Predictions of a model fitted to DFT for possibly hypothetical materials.

crystal; symmetry; case; theory; migration barrier [eV]
Li16Hf16N32O15; P-1; Hf vacancy (V_Hf) diffusion, ion charge: 2, path: the easiest; ML-HSE06 on a learned potential's paths; 2.74
K7O2I3; Cmmm; O vacancy (V_O) diffusion, ion charge: -2, path: the easiest; ML-r2SCAN on a learned potential's paths; 1.23